Estimates, from a fitted model

ML-estimated thermal conductivity [W m⁻¹ K⁻¹]
Li1.98K0.02RuF6 (lithium potassium ruthenium fluoride): 2.28
SrH2S2: 3.91
Cd$_{0.68}$Mn$_{0.32}$Te: 1.62
Al$_{0.8}$B$_{0.2}$N: 12.6
Dy$_3$O$_{12}$SbV$_2$: 5.3
In$_3$Ru$_2$: 11.8
K$_6$Se$_5$Zn$_2$: 1.35
AgLi$_2$N: 10.1